Estimated by a model fitted to DFT

crystal & functional & remark & result \\
\hline
Fm$\bar{3}$m HfC(100) on Fm$\bar{3}$m CrN(100) & ML-r2SCAN+rVV10 & this method failed a lab check: work of separation & work per unit area to separate the interface into two free surfaces 1.49 J m-2 \\
F$\bar{4}$3m NdPdBi(100) on P2$_{1}$/c HfO$_{2}$(10$\bar{1}$) & ML-r2SCAN+rVV10 & - & work per unit area to separate the interface into two free surfaces 1.25 J m-2 \\
film of TiAl(001) on Cs₂PtCl₆(100) & ML-r2SCAN+rVV10 & this method failed a lab check: work of separation & work per unit area to separate the interface into two free surfaces 0.6 J m-2 \\
Pm$\bar{3}$m ZrRu(100) on Fm$\bar{3}$m HfB$_{12}$(100) & ML-r2SCAN+rVV10 & - & work per unit area to separate the interface into two free surfaces 5.33 J m-2 \\
P6$_{3}$/mmc Zr$_{2}$InN(10$\bar{1}$0) on P$\bar{3}$m1 ZrS$_{2}$(0001) & ML-r2SCAN+rVV10 & this method failed a lab check: work of separation & work per unit area to separate the interface into two free surfaces 1.28 J m-2 \\
YSi(111) (CrB type)–Rh(111) interface & ML-r2SCAN+rVV10 & this method has passed no lab check, and failed one on pairs that react & reversible work per unit area to separate the interface into two free surfaces 3.92 J m-2 \\
I4/mmm TiAl$_{3}$(001) on P6$_{3}$/mmc Pr(0001) & ML-r2SCAN+rVV10 & - & work per unit area to separate the interface into two free surfaces 2.57 J m-2 \\
Pm-3n Mo3Si(100) on R-3m BaSiF6(10-10) & ML-r2SCAN+rVV10 & this method failed a lab check: work of separation & work per unit area to separate the interface into two free surfaces 0.46 J m-2 \\
P$\bar{6}$2m TaN(10$\bar{1}$0) on P4bm Ba$_{2}$TiSi$_{2}$O$_{8}$(100) & ML-r2SCAN+rVV10 & this method failed a lab check: work of separation & work per unit area to separate the interface into two free surfaces 1.9 J m-2 \\
film of Cs₂PtCl₆(100) on monoclinic HfZrO₄(001) [ferroelectric hafnia (100)] & ML-r2SCAN+rVV10 & - & work per unit area to separate the interface into two free surfaces 0.24 J m-2 \\
P4/mbm V$_{3}$B$_{2}$(100) on Pnnm PtGe$_{2}$(110) & ML-r2SCAN+rVV10 & - & work per unit area to separate the interface into two free surfaces 3.59 J m-2 \\
Fd$\bar{3}$m TiW(110) [bcc (110)] on Pnma TiSi(210) & ML-r2SCAN+rVV10 & - & work per unit area to separate the interface into two free surfaces 3.8 J m-2 \\
P6/mmm TaB$_{2}$(10$\bar{1}$1) on Immm CsO(010) & ML-r2SCAN+rVV10 & this method failed a lab check: work of separation & work per unit area to separate the interface into two free surfaces 0.79 J m-2 \\
Im$\bar{3}$m V(110) on R$\bar{3}$m GaGeTe(0001) & ML-r2SCAN+rVV10 & this method failed a lab check: work of separation & work per unit area to separate the interface into two free surfaces 1.41 J m-2 \\
P-3m1 TiSe2(0001) on Fm-3m CaSe(100) & ML-r2SCAN+rVV10 & this method failed a lab check: work of separation & work per unit area to separate the interface into two free surfaces 0.38 J m-2 \\
P4/nmm LaSF(101) on I$\bar{4}$2d CdSnP$_{2}$(110) & ML-r2SCAN+rVV10 & - & work per unit area to separate the interface into two free surfaces 0.87 J m-2 \\